Estimated by a model fitted to DFT

crystal & case & theory & migration barrier [eV] \\
\hline
4H-silicon carbide & V$_{\mathrm{C}}$-mediated Ru$_{\mathrm{C}}$ diffusion, charge state -2 & estimated r2SCAN & 4.14 \\